# Estimates from a network trained on simulations (not simulated directly)

At the ML-r²SCAN level, melt-quenched amorphous Fe86Hf5Ta9 (remark: a learned potential made the glass) shows a density (d) of 9.40 g/cm3. According to ML-r2SCAN+rVV10, glassy Ta0.56Zr0.15La0.16Ti0.13O2.2 (remark: a learned potential made the glass) has a density (d) of 6.87 g/cm3. According to ML-r2SCAN+rVV10, glassy In3Si6Te91 (remark: a learned potential made the glass) has a density (d) of 5.53 g/cm3. At the ML-r2SCAN+rVV10 level, glassy Si0.78Y0.22OxNy (N/(N+O) = 0.52) (remark: a learned potential made the glass) shows a density (d) of 3.42 g/cm3. According to ML-r2SCAN+rVV10, glassy Ga8Sb11Se64Te17 (remark: a learned potential made the glass) has a density (d) of 4.94 g/cm3. According to ML-r2SCAN+rVV10, glassy Zn0.73Ga0.16Sn0.11O1.19 (remark: a learned potential made the glass) has a density (d) of 5.69 g/cm3. At the ML-r²SCAN level, melt-quenched amorphous Ca43Pt48W9 (remark: a learned potential made the glass) shows a density (d) of 8.60 g/cm3. At the ML-r2SCAN+rVV10 level, amorphous Hf94Zr3Ti3 oxide (remark: a learned potential made the glass) shows a density (d) of 9.26 g/cm3.